# Estimates from a network trained on simulations (not calculations)

* Pd5MnCu2 in Pbam: ML-DFT (r2SCAN) absorptive part of the interband relative permittivity at 1.5 eV 29.3
* Rb3TeO3F3 in R3: ML-r²SCAN shifted to the HSE06 gap n (E ∥ c, λ = 589 nm) 1.57